Formula, Space group, Functional, Remark, Result
β-Al1.25In0.25Ga0.5O3/β-Al0.75In0.25GaO3 on β-Al0.25Ga1.75O3(001), -, an ML model of a dielectric-dependent hybrid with spin–orbit coupling, this method failed a lab check, conduction band offset Ec(β-Al0.75In0.25GaO3) − Ec(β-Al1.25In0.25Ga0.5O3) -0.2 eV
TaLuYb2O6, P21/c, ML-r2SCAN+U, without LO-TO splitting, highest Γ-point phonon frequency 729 cm⁻¹